Machine-learning estimates, not calculations

Ge, nitrogen at a substitutional site paired with bismuth at a substitutional site / estimated HSE / association energy ((Bi_{Ge}-N_{Ge}) (q = 0) from Bi_{Ge} (q = +1) + N_{Ge} (q = -1), isolated defects minus complex) 1.32 eV
beta-N₄Si₃, hydrogen interstitial paired with zirconium substituting for silicon / ML-HSE / association energy (EF at the VBM, isolated defects minus complex) 0.31 eV
MgO, cobalt interstitial paired with arsenic substituting for magnesium / ML-predicted HSE (remark: shallow levels aren't counted) / (2+/+) double donor level above the valence band 4.1 eV
α-quartz O₂Si [P3₂21], sulfur substituting for oxygen paired with calcium substituting for silicon / estimated HSE (remark: shallow levels aren't counted) / (2+/+) double donor level above the valence band 1.81 eV
CdTe, cadmium-vacancy-assisted migration of cadmium-site yttrium, 1- charge state / ML-predicted r²SCAN / migration barrier 1.3 eV
zinc-blende GeSi [F4̄3m], oxygen interstitial paired with rhenium substituting for germanium, an ordered alloy / surrogate HSE / association energy ((Re_{Ge}-Oᵢ) (q = 0) from Re_{Ge} (q = 0) + Oᵢ (q = 0), isolated defects minus complex) 0.53 eV
AlN, tantalum substituting for aluminum paired with gallium substituting for aluminum / ML-estimated HSE / association energy ((Ga_{Al}-Ta_{Al}) (q = -1) from Ga_{Al} (q = 0) + Ta_{Al} (q = -1), isolated defects minus complex) 0.2 eV
CuAu-I ordered As₂GaIn, beryllium interstitial paired with tantalum substituting for indium, an ordered alloy / ML-HSE (remark: shallow levels aren't counted) / (+/0) donor level above the valence band 0.58 eV